# Neural-network predictions for materials that may not exist (not first-principles results)

Q: What does an ML model of a learned potential give for amorphous As82Y11Al7 oxynitride with 36% N?
A: The mass density is 4.23 g/cm3.

Task: estimate the ML-HSE06 + spin-orbit coupling result for the junction between ZnSe and In$_{0.5}$Ga$_{0.5}$As$_{0.75}$P$_{0.25}$ (substrate: GaAs(001)) (remark: this method failed a lab check).
Answer: CBO (In$_{0.5}$Ga$_{0.5}$As$_{0.75}$P$_{0.25}$ − ZnSe) -0.36 eV

Q: What does ML-r²SCAN give for Ca2Mn6N5 [C2/m]?
A: The estimated bandgap energy is 0.00 eV.

Task: estimate the ML-r²SCAN result for Ti$_{16}$Nb$_3$Te$_4$PN$_8$ [P$\bar{1}$].
Answer: plasma frequency 2.11 eV

Q: What does ML-HSE give for Ba$_2$V$_2$O$_5$ [P4/mmm]?
A: The estimated bandgap energy is 0.06 eV.

Q: What does ML-HSE give for the (101) surface of Al5In6Ga4As5Se15 [Imma] (from the bulk band edges)?
A: The ionization energy is 5.72 eV.

Task: estimate the ML-r²SCAN with hybrid band edges result for amorphous Sc0.7Hf0.3O1.65 on monolayer MoS2 (remark: a learned potential made the glass; this method failed a lab check).
Answer: electron tunneling barrier 2.67 eV

Q: What does ML-r²SCAN+rVV10 give for a (11$\bar{2}$3)-oriented surface of GaSnTaO$_6$ [P312]?
A: The ionization energy is 7.53 eV.